## melt-quenched amorphous hafnium yttrium silicon oxynitride (Y/(Hf+Y+Si) = 0.11, Si/(Hf+Y+Si) = 0.03, N/(N+O) = 0.35)
ML-DFT-r2SCAN results
remark: a learned potential made the glass
low-frequency dielectric constant: 22.5

## melt-quenched amorphous Zr0.36Si0.16N0.34H0.14 (density 2.138 g/cm³)
ML-DFT-r2SCAN results
remark: a learned potential made the glass
low-frequency dielectric constant: 17.5

## melt-quenched amorphous Si0.53N0.43O0.04 (density 2.788 g/cm³)
ML-DFT-r2SCAN results
remark: a learned potential made the glass
low-frequency dielectric constant: 10.6

## melt-quenched amorphous silicon strontium oxynitride (Sr/(Si+Sr) = 0.09, N/(N+O) = 0.39)
ML-DFT-r2SCAN results
remark: a learned potential made the glass
low-frequency dielectric constant: 6.63

## melt-quenched amorphous Zr0.07Si0.7H0.23 (density 2.097 g/cm³)
ML-DFT-r2SCAN results
remark: a learned potential made the glass
low-frequency dielectric constant: 14.6

## amorphous Al53La32P15 oxide
ML-DFT-r2SCAN results
remark: a learned potential made the glass
low-frequency dielectric constant: 12.5

## melt-quenched amorphous Al0.67In0.19Sn0.14O1.57
ML-DFT-r2SCAN results
remark: a learned potential made the glass
low-frequency dielectric constant: 10.9

## amorphous Ti63Si37 oxide
ML-DFT-r2SCAN results
remark: a learned potential made the glass
low-frequency dielectric constant: 13.0